Approximate values from a learned model for real and hypothetical materials (not calculations).

Formula  Method  Result
F-43m InAs(110) on I-42d CuInS2(101), fit 2  ML-r2SCAN+rVV10 with HSE06 band edges  valence band offset of InAs with respect to CuInS2 0.3 eV
R-3c InF3(0001) on Cmc21 Sr2Nb2O7(010)  ML-r2SCAN+rVV10 with HSE06 band edges  valence band offset of InF3 with respect to Sr2Nb2O7 -2.6 eV
Bi2MoO6(110) (Pca2_1) covered by La2O2Se(0001) (P-3m1)  ML-r2SCAN+rVV10 with HSE06 band edges  valence band offset of La2O2Se with respect to Bi2MoO6 1.6 eV
CsICl2(01-12) (R-3m) covered by Ga2AsP(100) (P-4m2) [zincblende (110)]  ML-r2SCAN+rVV10 with HSE06 band edges  valence band offset of Ga2AsP with respect to CsICl2 1.3 eV